Compound & Method & Remark & VBO (first layer relative to the second layer) [eV] \\
\hline
GaAs0.8125Sb0.1875/In0.125Al0.1875Ga0.6875As on InP(001) & ML-HSE06 with spin–orbit coupling & this method failed a lab check & 0.25 \\
GaSb–InAsP (P fraction 0.9375) heterointerface on InAs(001) & ML-HSE06 with spin–orbit coupling & this method failed a lab check & 0.82 \\
InAlAs (In fraction 0.1875)–InGaAs (In fraction 0.0625) heterointerface on GaAs(001) & ML-HSE06 with spin–orbit coupling & this method failed a lab check & -0.41 \\
Al0.375Ga0.625As0.6875P0.3125/GaAs on GaP(001) & ML-HSE06 with spin–orbit coupling & this method failed a lab check & -0.41 \\
In0.6875Al0.0625Ga0.25As0.6875P0.3125–In0.8125Al0.0625Ga0.125As heterointerface on GaSb(110) & ML-HSE06 with spin–orbit coupling & this method failed a lab check & -0.02 \\
Al0.375Ga0.625As0.5625Sb0.4375–In0.25Al0.75As0.8125Sb0.1875 heterointerface on InP(001) & ML-HSE06 with spin–orbit coupling & this method failed a lab check & 0.36 \\
CdSe–In0.25Ga0.75As0.0625Sb0.9375 heterointerface on AlP0.25Sb0.75(001) & ML-HSE06 with spin–orbit coupling & this method failed a lab check & -1.54 \\
InGaAs (In fraction 0.6875)–AlAsSb (Sb fraction 0.6875) heterointerface on InP(001) & ML-HSE06 with spin–orbit coupling & this method failed a lab check & -0.15 \\
InGaAs (In fraction 0.4375)–In0.625Ga0.375As0.8125P0.1875 heterointerface on In0.5Al0.5As(001) & ML-HSE06 with spin–orbit coupling & this method failed a lab check & 0.07 \\
InAlAs (In fraction 0.5)–Ge heterointerface on GaSb(001) & ML-HSE06 with spin–orbit coupling & this method failed a lab check & -0.87 \\
InAlN (In fraction 0.125)–In0.0625Al0.375Ga0.5625N heterointerface on Al0.1875Ga0.8125N(10−10) & ML-HSE06 with spin–orbit coupling & this method failed a lab check & -0.31 \\
InAsSb (Sb fraction 0.1875)–ZnCdSe (Zn fraction 0.5) heterointerface on GaSb(001) & ML-HSE06 with spin–orbit coupling & this method failed a lab check & 0.88 \\
In0.1875Ga0.8125As0.0625P0.9375–GaAsP (P fraction 0.25) heterointerface on GaAs(001) & ML-HSE06 with spin–orbit coupling & this method failed a lab check & -0.26 \\
Ge0.875Sn0.125/Si0.34375Ge0.5625Sn0.09375 on GaAs(001) & ML-HSE06 with spin–orbit coupling & this method failed a lab check & 0.37 \\
Hg0.625Zn0.375S0.1875Se0.8125–In0.1875Al0.375Ga0.4375As0.75Sb0.25 heterointerface on InP(001) & ML-HSE06 with spin–orbit coupling & this method failed a lab check & -0.49 \\
Si0.5Ge0.375Sn0.125–Ge heterointerface on Si0.5Ge0.5(001) & ML-HSE06 with spin–orbit coupling & this method failed a lab check & -0.23 \\